compound, space group, theory, result
Mg8IrMn2, Immm, ML-r2SCAN meta-GGA, αs (opaque sample) 35 %
Ca2Cu2P, R-3m, ML-r2SCAN+rVV10, spin polarisation at the Fermi level 5 %